# Learned estimates of DFT results for possibly hypothetical materials (not calculations)

compound & symmetry & method & result \\
\hline
Ba$_{2}$Na$_{2}$NpHgBr$_{12}$ & P-31m & ML-r2SCAN+rVV10 & hole density of states mass 8.3 m_e \\
Ba$_{3}$SeS$_{2}$ & Immm & ML-r2SCAN+SOC & r2SCAN gap with the coupling 2.40 eV \\
SnPdTl & P-62m & ML-DFT (r2SCAN) & absorption of a small sphere in water (700 to 1350 nm) 3.07 μm²/μm³ \\
BaAl$_{2}$AgGe & I4mm & ML-DFT (r2SCAN) & elastic constant (C66) 40.4 GPa \\